Learned estimates of DFT results:

With ML-r2SCAN, we obtain for a-SiO₂/(Ca,Li)Ox/a-HfO₂ (Ca:Li = 75:25 in the interlayer) (remark: a learned potential made the glass; this method failed a lab check; the HfO2 is largely crystalline) a threshold shift of -0.87 V.